Estimates for ideal, clean interfaces

According to estimated r²SCAN+rVV10, P4/mmm MnAl(201) on P63/mmc Sr(0001) has an ideal work of separation (W_sep) of 1.8 J/m².